Surrogate-model predictions

GaAs, mobile interstitial Ta [+2], zinc-blende / ML-estimated r2SCAN / rate-limiting migration barrier: 1.9 eV
tetragonal ZrO2, Cr on interstitial sites in the +4 charge state / ML-predicted r2SCAN / activation energy for migration: 2.27 eV
BN in F-43m, Co migration by the interstitial mechanism, zinc-blende, charge +2 / ML-estimated r2SCAN / migration energy: 1.54 eV
SiGe, diffusing S interstitials with charge -2, ordered zinc-blende / ML-r2SCAN / rate-limiting migration barrier: 1.26 eV
AlAs in F-43m, vacancy-mediated N_As (V_As partner), q = -1, zinc-blende / ML-estimated HSE06 / long-range migration barrier: 2.62 eV
TiO2 in I41/amd, Si migration by the interstitial mechanism, anatase, charge 0 / surrogate HSE06 / migration enthalpy: 1.21 eV
SiC, Cd(C) diffusing via V(C) with charge 0, 4H / ML-HSE06 / diffusion barrier: 4.69 eV
Ga2O3, Cd_Ga bound to a nearest-neighbour Ga vacancy with charge -4, β-phase / ML-estimated r2SCAN / migration barrier: 1.99 eV